Rough figures, taken from calculations and perturbed at random

Task: estimate the approximate r2SCAN result for interstitial Fe with charge +3 in HfO2 (Pca21) (polar orthorhombic, unpaired electrons: 1) (remark: If the spin changes on the way, to 5 unpaired electrons, the barrier in r2SCAN could be as low as 2.20 eV; If the spin changes on the way, to 5 unpaired electrons, the barrier in HSE06 could be as low as 2.04 eV; If the spin changes on the way, to 3 unpaired electrons, the barrier in r2SCAN in the smaller cell could be as low as 2.30 eV).
Answer: migration barrier (along [0 0 1]) 3.46 eV